K2AgGaF6 [Fm-3m] by ML-HSE06+D3 -> predicted E$_g$^dir 4.7 eV